MgP$_2$ in Cmc2$_1$ by ML-r²SCANh → static dielectric constant 10
CoLi$_2$NiO$_4$ in P$\bar{1}$ by ML-r²SCAN+U and HSE06 → static dielectric constant 13
FeO$_6$S$_2$ in P$\bar{1}$ by ML-r²SCAN+U and HSE06 → static dielectric constant 5.8
Cd$_2$GeP$_4$Si in I$\bar{4}$ by ML-r²SCANh → static dielectric constant 12
arsenopyrite-type FeSSb by ML-r²SCAN → static dielectric constant 34
K2Cd3Br8 in Cmc21 by ML-r²SCAN and r²SCAN+rVV10 → static dielectric constant 8
AuCrCuO$_5$ in Pbcm by ML-r²SCAN+U and PBEsol+U → static dielectric constant 11
Ba$_2$Se$_3$ in I4$_1$md by ML-r²SCAN and r²SCAN+rVV10 → static dielectric constant 16
MgNb$_2$O$_8$Zr in R$\bar{3}$m by ML-r²SCAN → static dielectric constant 19
BaNb$_2$O$_4$ in Pbcm by ML-r²SCAN → static dielectric constant 13
LuO$_{24}$P$_6$Ta$_3$ in R3 by ML-r²SCAN+U and HSE06 → static dielectric constant 9
BiBr$_6$Na$_{14}$O$_6$ in P$\bar{1}$ by ML-r²SCAN → static dielectric constant 9
C$_3$H$_4$N$_4$O in P2$_1$/c by ML-r²SCAN, with HSE06's ε∞ → static dielectric constant 4.2
AgGaTe$_3$Zn in C222$_1$ by ML-r²SCAN → static dielectric constant 12
GaInO$_3$ in P6$_3$/mmc by ML-HSEsol → static dielectric constant 12
CaMgIr2F12 in P-4 by ML-r²SCAN and HSE06 → static dielectric constant 5.1
Bi$_4$CuO$_7$ in C2/m by ML-r²SCAN and HSE06 → static dielectric constant 37
CrMoO6 in P21/c by ML-r²SCAN, with HSE06's ε∞ → static dielectric constant 11
SnGeO2 in Pnma by ML-r²SCAN+U and HSE06 → static dielectric constant 15
Ca$_2$O$_5$Y$_2$ in P2$_1$2$_1$2$_1$ by ML-r²SCAN → static dielectric constant 16
O$_{12}$Sm$_2$W$_3$ in P2$_1$3 by ML-HSE → static dielectric constant 6.2
K3Y(BO3)2 in Pnnm by ML-HSE06+D3 → static dielectric constant 9
NO$_7$TiV in P2$_1$/c by ML-r²SCAN+rVV10 → static dielectric constant 15
Ga$_4$GeS$_8$ in R3m by ML-HSEsol → static dielectric constant 13
Cs$_2$CuMo$_6$O$_{24}$Sc$_3$ in Fmm2 by ML-r²SCAN → static dielectric constant 11
Mo$_3$O$_{10}$Rb$_2$ in C2/c by ML-r²SCAN → static dielectric constant 8
Mo$_2$O$_8$PbTl$_2$ in R$\bar{3}$m by ML-r²SCAN → static dielectric constant 28
BHMg$_2$O$_4$ in Ama2 by ML-r²SCAN and HSE06 → static dielectric constant 5.1
C$_5$H$_{12}$MgN$_2$O$_9$ in P$\bar{1}$ by ML-r²SCAN → static dielectric constant 4.4
CuOSbSe in Pmc2$_1$ by ML-r²SCAN and HSE06 → static dielectric constant 33
Mg20Te3Se12S4O in P3m1 by ML-r²SCAN → static dielectric constant 8
AlO$_{14}$TaV$_5$Zn$_2$ in Pm by ML-r²SCAN+U and HSE06 → static dielectric constant 18